Output of a DFT surrogate for known or invented materials (not simulated directly).

We ran ML-DFT-PBEsol on the (001) Ti₄N₅ surface (P1̄) and found that its work function is 4.0 eV.

We ran ML-hybrid DFT (HSE06) on BAsSe (P3m1) and found that its estimated band gap is 1.0 eV.

We ran ML-r2SCAN+rVV10 on Sb₇TeW₃S₇ (P1̄) and found that its estimated band gap is 0.0 eV.

We ran ML-GW (G0W0 from r2SCAN) on YInF₆ (Fm3̄m) and found that its estimated band gap is 10.7 eV.

We ran ML-r2SCAN+rVV10 on the (0001) Rb₃NaV₄S₁₂ surface (R3̄) and found that its ionization energy is 4.8 eV.

When Zr₃Cd₂B₁₀N₁₀ (Immm) is calculated with ML-DFT (r2SCAN), the bulk modulus is 129 GPa.

We ran ML-HSE06 with spin-orbit coupling where it matters, over all directions on CsHf₈N₁₁ (P3̄m1) and found that its electron effective mass is 0.9 electron masses.

When the Ni–Al antisite pair in ZrNiAl (Pnma) (charge: 0) is calculated with ML-DFT (r2SCAN), the energy to exchange two nearby atoms is 1.4 eV.

We ran ML-r2SCAN+rVV10 with HSE06 band edges on the CaO₂(001)/KBr(100) heterojunction and found that its valence offset (film less substrate) is 0.4 eV.

When LiInS2 (Pmna) is calculated with ML-r2SCAN+rVV10, the shear modulus is 21 GPa.

We ran ML-hybrid DFT (HSE06) on As vacancy in Sr3Sn2As4 (P21/c) (remark: further charges may be stable) and found that its transition level above valence band (+1/0) is 1.2 eV.

We ran ML-DFT (r2SCAN) on Hf2Au on InGaAs2(001) and found that its interface energy is 0.2 J/m².

When TiMo₂ZnC₂ (P2₁/m) is calculated with ML-DFT (r2SCAN), the estimated band gap is 0.0 eV.

When bilayer Ta2InTe2 is calculated with ML-r2SCAN+rVV10 (remark: this method failed a lab check), the work of separation is 0.39 J/m².

We ran ML-RPBE on a (210)-oriented surface of AlP (aluminum monophosphide) (Pnma) and found that its adsorption energy of H by RPBE is 0.6 eV.

When K₂Cr₂O₇ (bichromate of potash) (I2₁2₁2₁) is calculated with ML-hybrid DFT (HSE06), the electronic permittivity is 2.7.

We ran ML-DFT (r2SCAN) on SrHf₅CoRh (Pm) and found that its shear modulus is 33 GPa.

When Li₄Hf₃Se₈ (R3̄m) is calculated with ML-r2SCAN+rVV10, the bulk modulus is 43 GPa.

When SrCa₂Al₂N₄ (C2) is calculated with ML-rev-vdW-DF2, the estimated band gap is 2.4 eV.

When Sr12Ti3Si3Mo2O30 (C2/c) is calculated with ML-DFT (r2SCAN), the estimated band gap is 2.4 eV.

We ran ML-hybrid DFT (HSE06) on Zn2GaB3Te8 (C2) and found that its estimated band gap is 1.5 eV.

When amorphous Si₀.₅₈K₀.₃₃Ge₀.₀₉O₁.₅₀₅ is calculated with ML-r2SCAN with HSE06's shift (remark: a learned potential made the glass; this method failed a lab check), the estimated Tauc gap is 5.6 eV.

We ran ML-hybrid DFT (HSE06) on Rb₂Cu₂PaSe₄ (P1) and found that its estimated band gap is 1.9 eV.

We ran ML-HSE06 + SOC on the interface of In₀.₆₂₅Ga₀.₃₇₅P with InAs₀.₈₁₂₅P₀.₁₈₇₅ on InP(001) (remark: this method failed a lab check) and found that its electron barrier from the first layer into the second is -0.5 eV.

We ran ML-r2SCAN with hybrid band edges on the a-Y₀.₉Ba₀.₁O₁.₀₅N₀.₂₆–4H-SiC interface (remark: a learned potential made the glass; this method failed a lab check) and found that its electron barrier is -0.3 eV.

When BaMg₃Ag (P2₁/m) is calculated with ML-r2SCAN, quasi-harmonic to first order, the mean linear thermal expansion at 300 K by r2SCAN is 20 10⁻⁶/K.

We ran ML-RPBE on the (010) Pt₃Rh₅NiGaSi₂ surface (Pmn2₁) and found that its adsorption energy of OH by RPBE is 0.3 eV.

When AuSb₂Se (C2/m) is calculated with ML-DFT (r2SCAN), the plasma frequency is 7.8 eV.

We ran ML-hybrid DFT (HSE06) on Ba₃Sb₂S₇ (C2/c) and found that its estimated band gap is 2.9 eV.

We ran ML-HSE06 + SOC on the interface of Al₀.₈₇₅Ga₀.₁₂₅As₀.₁₈₇₅P₀.₈₁₂₅ with AlP on AlAs₀.₆₂₅P₀.₃₇₅(001) (remark: this method failed a lab check) and found that its hole barrier from the first layer into the second is 0.2 eV.

We ran an ML model of a dielectric-dependent hybrid + SOC on the interface of KTaO₃ with Y₀.₅Bi₀.₅ScO₃ on Y₀.₅Bi₀.₅ScO₃(001) (remark: this method failed a lab check) and found that its hole barrier from the first layer into the second is -0.9 eV.

When Li solute in Ru at 500 K is calculated with ML-DFT (r2SCAN), the free energy of segregation to grain boundaries is -0.5 eV.